Learned estimates of DFT results for possibly hypothetical materials (not calculations)

Q: What does ML-vdW-DF-cx give for Al₉BaBi₂Sb₇Te (R3m, No. 160)?
A: The net spin moment is 0.000 μB per atom.

Q: What does ML-r2SCANh give for Dy₃₁S₁₆SbSe₃₂ (C2/m, No. 12) (remark: 4f moments left out)?
A: The net spin moment is 0.000 μB per atom.

Task: estimate the ML-r2SCAN meta-GGA result for Er₃S₆Sm (P2₁/m, No. 11) (remark: 4f moments left out).
Answer: net spin moment 0.000 μB per atom

Task: estimate the ML-r2SCAN meta-GGA result for C₇Ga₂Ge₁₇Ho₇In₁₅ (Amm2, No. 38) (remark: 4f moments left out).
Answer: net spin moment 0.000 μB per atom

Q: What does ML-r2SCAN meta-GGA give for Hf2VC2 (R3)?
A: The net spin moment is 0.001 μB per atom.

Q: What does ML-r2SCAN meta-GGA give for Au₁₂Fe₂KPd (Pm3̄m, No. 221)?
A: The net spin moment is 0.000 μB per atom.

Q: What does ML-r2SCAN meta-GGA give for AgNb₃O₈ (Ibam, No. 72)?
A: The net spin moment is 0.000 μB per atom.

Task: estimate the ML-r2SCAN+rVV10 result for Li₂Se₄SiSr (I4̄2m, No. 121).
Answer: net spin moment 0.000 μB per atom

Task: estimate the ML-r2SCAN+rVV10 result for Br₂₄LiPb₁₀Tl (Cc, No. 9).
Answer: net spin moment 0.000 μB per atom

Task: estimate the ML-r2SCAN+U+rVV10 result for ZnSiF6 (P4/ncc).
Answer: net spin moment 0.000 μB per atom

Q: What does ML-r2SCAN meta-GGA give for Au₄CoGa₄La₄ (Fmm2, No. 42)?
A: The net spin moment is 0.001 μB per atom.

Q: What does ML-r2SCAN+rVV10 give for Co₂GeTe₅ (P2/m, No. 10)?
A: The net spin moment is 0.001 μB per atom.